Estimated by a model fitted to DFT

surrogate r²SCAN+rVV10 predicts that a film of P6_3/mmc Ti(0001) on P4/nmm ZrSiSe(001) has a work of separation of 2.61 J/m². surrogate r²SCAN+rVV10 gives a film of Fm-3m PaAs(100) on P6_3mc CdBr2(0001) [4H polytype] (remark: this method failed a lab check: work of separation) a work of separation of 0.45 J/m². surrogate r²SCAN+rVV10 predicts that the interface between Ti(0001) and TaN-terminated Ta2N(10−11) (remark: this method has passed no lab check, and failed one on pairs that react) has a work of separation of 4.56 J/m². surrogate r²SCAN+rVV10 predicts that the interface between Ga(010) and Ti-terminated Ti2AlN(0001) (remark: this method has passed no lab check, and failed one on pairs that react) has a work of separation of 3.87 J/m². surrogate r²SCAN+rVV10 gives a film of P6_3/mmc MnBi(10-10) on Fm-3m SnF3(100) (remark: this method failed a lab check: work of separation) a work of separation of 0.74 J/m². surrogate r²SCAN+rVV10 predicts that a film of P6/mmm NbAu2(11-20) on Pm-3m Pd3Sn(100) has a work of separation of 3.68 J/m². surrogate r²SCAN+rVV10 predicts that the interface between Be(0001) and ScB2(10−11) (remark: this method has passed no lab check, and failed one on pairs that react) has a work of separation of 2.62 J/m². surrogate r²SCAN+rVV10 predicts that a film of I4/m Nb5Se4(110) on P-3m1 Li2CeP2(0001) (remark: this method failed a lab check: work of separation) has a work of separation of 0.58 J/m². surrogate r²SCAN+rVV10 predicts that a film of Pm-3n Mo3Si(100) on P2_1 HfZrO4(001) [ferroelectric hafnia (100)] (remark: this method failed a lab check: work of separation) has a work of separation of 2.07 J/m². surrogate r²SCAN+rVV10 predicts that a film of Pm-3m CoAl(110) on R-3m Ba2NF(01-12) (remark: this method failed a lab check: work of separation) has a work of separation of 0.74 J/m². surrogate r²SCAN+rVV10 predicts that a film of Fm-3m TbAs(100) on Fm-3m Co(111) has a work of separation of 2.45 J/m². surrogate r²SCAN+rVV10 gives Fd-3m LaNi2(111) on P63/mmc GaS(0001) (remark: this method failed a lab check: work of separation) a work of separation of 0.94 J/m². surrogate r²SCAN+rVV10 predicts that a film of Cmcm TaB(001) on Cmcm Nb2B3(010) has a work of separation of 4.78 J/m². surrogate r²SCAN+rVV10 predicts that a film of P4/mmm MnPd(110) on Fm-3m CoSi2(111) has a work of separation of 3.17 J/m². surrogate r²SCAN+rVV10 predicts that a film of I4/mcm CoSn2(110) on P6_3/mcm Nb5N6(0001) has a work of separation of 2.64 J/m². surrogate r²SCAN+rVV10 gives Fm-3m CaF2(110) on I41/a CaZnF4(001) a work of separation of 0.65 J/m². surrogate r²SCAN+rVV10 predicts that a film of Fm-3m Pt(110) on P-6m2 TaN(10-10) has a work of separation of 3.01 J/m². surrogate r²SCAN+rVV10 gives a film of Pnma Ni3B(001) on Pnma SrIn2O4(101) (remark: this method failed a lab check: work of separation) a work of separation of 1.77 J/m². surrogate r²SCAN+rVV10 predicts that a film of 4H SiC(10-10) on I4_1/amd LuVO4(110) has a work of separation of 1.75 J/m². surrogate r²SCAN+rVV10 predicts that Sr(001) on C-ended WC(0001) (tungsten carbide structure) (remark: this method has passed no lab check, and failed one on pairs that react) has a work of separation of 3.06 J/m². surrogate r²SCAN+rVV10 predicts that a film of R-3c Ga2O3(0001) on P6_3/mmc AgCoO2(0001) has a work of separation of 1.43 J/m². surrogate r²SCAN+rVV10 predicts that Pm-3m TbHg(111) on Cmc21 MoP2(111) has a work of separation of 2.73 J/m². surrogate r²SCAN+rVV10 predicts that a film of P6_3/mmc ZrNi3(0001) on P4_2/mnm RuO2(101) has a work of separation of 3.62 J/m². surrogate r²SCAN+rVV10 gives a film of Pnma PtGe(001) on Cmcm YGe3(021) a work of separation of 1.9 J/m². surrogate r²SCAN+rVV10 gives a film of P6_3/m Ti3Se4(10-10) on R3m NiS(02-21) a work of separation of 1.83 J/m². surrogate r²SCAN+rVV10 predicts that a film of Pmmn Cu3Al(001) on Pm-3m YPt3(100) has a work of separation of 3.9 J/m². surrogate r²SCAN+rVV10 predicts that the interface between Li(110) and Nb2O5(100) (remark: this method failed a lab check: a work of adhesion's change between two substrates) has a work of separation of 2.26 J/m². surrogate r²SCAN+rVV10 gives Fd-3m MgSc2S4(100) on R-3m KLaO2(10-14) a work of separation of 1.06 J/m². surrogate r²SCAN+rVV10 predicts that a film of Pm-3m YAg(110) on Fm-3m HoS(100) has a work of separation of 1.41 J/m². surrogate r²SCAN+rVV10 gives a film of Pm-3m ScPt3(100) on Fm-3m Pd(111) a work of separation of 4.24 J/m². surrogate r²SCAN+rVV10 predicts that a film of P-3m1 Ag2F(10-10) on Fm-3m Al(110) has a work of separation of 2.38 J/m². surrogate r²SCAN+rVV10 predicts that P63/mmc MnTe(10-12) on R-3m NaYS2(10-14) has a work of separation of 0.53 J/m².